Approximate values: calculated results with some random noise added.

Modelling diffusion of Y-site Ti via Y vacancies in rhombohedral YOF (R-3m, charge state -2) (remark: In r2SCAN the search met a form with two or more host atoms on other elements' sites, 2.3 eV under the path's top; The lowest form's or the saddle's largest moves, in the smaller cell and then in HSE06, add up to over 0.8 Å, so HSE06's value is less sure) with approximate r2SCAN, one finds that the migration barrier (within the (0 0 1) plane) is 3.40 eV.
Based on approximate r2SCAN+rVV10 with HSE06 band edges, the hole barrier from the lower sheet into the upper for MoS2/W0.25Mo0.75Se2 bilayer (remark: this method failed a lab check: barrier for holes) is estimated at 0.2 eV.
Based on approximate HSE06 + spin-orbit coupling, the hole barrier from the first layer into the second for a GaSb0.4375As0.5625/InP heterostructure on InP(001) is estimated at 0.9 eV.
The approximate r2SCAN+rVV10 prediction for the work of separation of Cs (110)/AgCd2GaS4 (010) (remark: this method failed a lab check: work of separation) is 0.30 J/m².
The short answer is that the approximate HSE06 energy relative to the main interface site (in place of Ge, in the first atomic layer of Ge) for Pb in place of Ge at the interface of GaAs on Ge(001) (1.55×10¹⁴ per cm²) is about 0.1 eV.
For Cu on the Ga site neighboring C on the As site in cubic GaAs (remark: C_As–Cu_Ga(0) may not be converged), the binding energy (positive if they attract) (between neutral defects) at the approximate HSE06 level of theory is 0.3 eV.
We consider interstitial S in the amorphous film of an a-Ti0.50(Si,Ge)0.50/Si0.5Ge0.5 contact (site 1, 1 Ti, 3 Ge and 2 Si neighbors, sample 3), for which the approximate r2SCAN (Ansatz, on VASP's structure) segregation energy from the bulk is -2.4 eV.
The approximate r2SCAN with HSE06 band edges number for the electron barrier of a V3Pt/Si (100) Schottky contact (remark: this method failed its lab check) is about 1.0 eV.
If you need the hole barrier from the lower sheet into the upper for PtTeS/TeO2 bilayer (remark: this method failed a lab check: barrier for holes), approximate r2SCAN+rVV10 with HSE06 band edges gives about -0.2 eV.
The approximate r2SCAN result for the segregation energy (from the interior of Si) of Ga replacing Ge or Si at the interface between Ge and the Si(001) substrate (1.69×10¹⁴ cm⁻²) is -0.51 eV.
The predicted binding energy (positive if they attract) (between neutral defects) for a Zn self-interstitial neighboring Ag on the Zn site in B4 ZnO, using approximate HSE06, is about 3.47 eV.
The approximate r2SCAN functional places the binding energy (positive if they attract) (Mg_Hf(-1) + Cu_i(+2) → Mg_Hf–Cu_i(+1)) for Cu at an interstitial site neighboring Mg on the Hf site in monoclinic HfO2 at about 2.52 eV.
Turning to a silicon divacancy in 4H-SiC (remark: v_Si–v_Si(0) can rearrange into a lower defect; v_Si–v_Si(-1) can rearrange into a lower defect; the host may rearrange around v_Si–v_Si(-1)), the approximate HSE06 transition level above valence band (0/-1) amounts to 1.7 eV.
The short answer is that the approximate r2SCAN+rVV10 unrelaxed work of separation for monolayer Bi2Se3 on Pt(111) is 1.10 J/m².
Next is W0.75Mo0.25S2/SnS bilayer, where approximate r2SCAN+rVV10 with HSE06 band edges puts the electron barrier from the lower sheet into the upper at about -1.19 eV.
The table lists the approximate r2SCAN top of the highest hop in which the guest moves for Na migration by the vacancy mechanism in ZnO (P63mc, wurtzite, on Zn's site, paired with a vacancy of Zn, charge -3) (remark: The guest and the vacancy have formal charges of one sign, so they may repel, and be kept together only by the definition) as about 0.22 eV.
